Surrogate-model predictions

{"compound": "HfO2", "space_group": "Pca21", "system": "La_Hf substitution next to Lu on the Hf site", "method": "ML-estimated HSE06", "binding energy of the complex formed via La_Hf(-1) + Lu_Hf(-1) → La_Hf–Lu_Hf(-2) [eV]": -0.13}
{"compound": "4H-SiC", "system": "single Pd atom replacing C directly beside a single Cl atom replacing C", "method": "ML-predicted HSE06", "pair binding energy (Cl_C(+2) + Pd_C(0) → Cl_C–Pd_C(+2)) [eV]": 1.3}